Machine-learning estimates, not calculations

| Compound | Space group | System | Method | Remark | Result |
|---|---|---|---|---|---|
| α-Al₂O₃ | - | Be–F complex (Be(Al)–F(O)) | ML-estimated hybrid DFT (HSE06) | - | E_bind (Be(Al)[0] + F(O)[+1] → (Be(Al)–F(O))[+1], isolated defects minus complex) 0.49 eV |
| GaN | - | As–Si complex (As(N)–Si(N)) | ML-hybrid DFT (HSE06) | shallow levels aren't counted | (+3/+2) thermodynamic transition level above the valence band edge 0.19 eV |
| monoclinic ZrO₂ | - | Mgᵢ diffusion, neutral | ML-DFT (r2SCAN) | - | migration barrier 2.16 eV |
| AlN | - | Sc–Zr complex (Sc(Al)–Zr(Al)) | ML-estimated hybrid DFT (HSE06) | - | E_bind (Fermi energy at the conduction band edge, isolated defects minus complex) 0.58 eV |
| rutile GeO₂ | - | Ta–N complex (Ta(Ge)–Nᵢ) | ML-hybrid DFT (HSE06) | shallow levels aren't counted | (+4/+3) thermodynamic transition level above the valence band edge 0.13 eV |
| anatase TiO2 | I41/amd | Y on Ti's site next to interstitial C | ML-predicted hybrid DFT (HSE06) | - | E_bind (Y(Ti)[−1] + Cᵢ[−1] → (Y(Ti)–Cᵢ)[−2], isolated defects minus complex) 0.22 eV |
| HfZrO4 | Pc | Cd on Hf's site next to W on Hf's site, an ordered alloy | surrogate hybrid DFT (HSE06) | shallow levels aren't counted | (+3/+2) thermodynamic transition level above the valence band edge 0.2 eV |
| cubic Y2O3 | Ia-3 | O on Y's site next to Te on O's site | ML-estimated hybrid DFT (HSE06) | - | E_bind (O(Y)[−5] + Te(O)[0] → (O(Y)–Te(O))[−5], isolated defects minus complex) 2.28 eV |
| diamond cubic Si | Fd-3m | Te on Si's site next to interstitial Cu | ML-estimated hybrid DFT (HSE06) | shallow levels aren't counted | (+1/0) thermodynamic transition level above the valence band edge 1.01 eV |
| 4H-SiC | - | Al–F complex (Al(Si)–F(C)) | ML-estimated hybrid DFT (HSE06) | - | E_bind (Fermi energy at mid-gap, isolated defects minus complex) 1.39 eV |
| Cu2O | Pn-3m | Ge on Cu's site next to Mg on Cu's site | ML-estimated hybrid DFT (HSE06) | - | E_bind (Fermi energy at the valence band edge, isolated defects minus complex) -0.31 eV |
| hexagonal BN | - | F–vacancy complex (F(N)–V(N)) | ML-estimated hybrid DFT (HSE06) | shallow levels aren't counted | (+2/+1) thermodynamic transition level above the valence band edge 1.56 eV |
| sinoite (Si₂N₂O) | - | Sr–vacancy complex (Sr(Si)–V(O)) | ML-estimated hybrid DFT (HSE06) | shallow levels aren't counted | (−1/−2) thermodynamic transition level above the valence band edge 3.76 eV |
| zinc-blende InP | F-43m | N on P's site next to a vacancy of P | estimated hybrid DFT (HSE06) | shallow levels aren't counted | (+1/−1) thermodynamic transition level above the valence band edge 1.07 eV |
| monoclinic HfO₂ | P2₁/c | F–K complex (Fᵢ–Kᵢ) | ML-predicted hybrid DFT (HSE06) | shallow levels aren't counted | (+1/0) thermodynamic transition level above the valence band edge 1.03 eV |
| CuAu-I ordered InGaAs₂ | P4̄m2 | Lu–Sn complex (Lu(Ga)–Sn(In)), ordered alloy phase | ML-estimated hybrid DFT (HSE06) | - | E_bind (Lu(Ga)[0] + Sn(In)[+1] → (Lu(Ga)–Sn(In))[+1], isolated defects minus complex) 0.01 eV |
| GaAs | - | F–H complex (F(As)–Hᵢ) | ML-hybrid DFT (HSE06) | - | E_bind (F(As)[0] + Hᵢ[−1] → (F(As)–Hᵢ)[−1], isolated defects minus complex) 1.51 eV |
| β-Ga₂O₃ | C2/m | La–Mg complex (La(Ga)–Mg(Ga)) | surrogate hybrid DFT (HSE06) | - | E_bind (La(Ga)[0] + Mg(Ga)[0] → (La(Ga)–Mg(Ga))[0], isolated defects minus complex) 0.38 eV |
| diamond-cubic Ge | Fd-3m | P on Ge's site next to interstitial Li | ML-predicted hybrid DFT (HSE06) | - | E_bind (P(Ge)[+1] + Liᵢ[+1] + 2 e⁻ → (P(Ge)–Liᵢ)[0], isolated defects minus complex) 0.02 eV |
| fluorite-type CaF₂ | - | Auᵢ diffusion, +2 charge state | ML-predicted DFT (r2SCAN) | - | migration barrier 1.96 eV |
| C | Fd-3m | P on C's site next to interstitial Cl | ML-hybrid DFT (HSE06) | shallow levels aren't counted | (0/−1) thermodynamic transition level below the conduction band edge 0.44 eV |
| antiferrodistortive SrTiO₃ | - | Fe–O complex (Fe(Ti)–O(Sr)) | ML-estimated hybrid DFT (HSE06) | - | E_bind (Fe(Ti)[−1] + O(Sr)[+2] → (Fe(Ti)–O(Sr))[+1], isolated defects minus complex) 0.26 eV |
| hexagonal La₂O₃ | P3̄m1 | Ni–O complex (Niᵢ–Oᵢ) | surrogate hybrid DFT (HSE06) | shallow levels aren't counted | (+2/0) thermodynamic transition level above the valence band edge 1.83 eV |
| α-quartz SiO₂ | P3₂21 | N–Na complex (N(O)–Na(Si)) | ML-hybrid DFT (HSE06) | - | E_bind (Fermi energy at the valence band edge, isolated defects minus complex) 4.03 eV |